crystal	space group	theory	index of refraction at 589 nm for light polarized perpendicular to the c-axis
BiPuMoO<sub>6</sub>	P4<sub>2</sub>nm	ML-r2SCAN+U shifted to the HSE06 gap	2.65
CaAgTeBr	R-3m	ML-r2SCAN+rVV10 shifted to the HSE06 gap	2.54
K2PoBr6	I4/m	ML-r2SCAN shifted to the HSE06 gap + spin-orbit coupling	2.46
FrCs<sub>2</sub>LaCl<sub>6</sub>	R3	ML-r2SCAN shifted to the HSE06 gap + spin-orbit coupling	1.62
Cs3PaS8	I-42m	ML-r2SCAN+rVV10 shifted to the HSE06 gap	2.19
La6ZnGe2S14	P3	ML-r2SCAN shifted to the HSE06 gap	2.69
BaZrSe<sub>2</sub>S	P4/mmm	ML-r2SCAN+rVV10 shifted to the HSE06 gap	3.57
Sb<sub>2</sub>O<sub>3</sub>	P-3m1	ML-r2SCAN shifted to the HSE06 gap + spin-orbit coupling	2.46